Neural-network predictions (not simulated directly):

ML-r2SCAN shifted to the HSE06 gap run on Rb2CeSrO4 (space group P2/m) finished: Abbe coefficient = 29.6